Predictions of a model fitted to DFT (not calculations):

compound, method, unrelaxed work of separation [J/m²]
monolayer GaSe supported on Au(100), ML-r²SCAN+rVV10, 0.55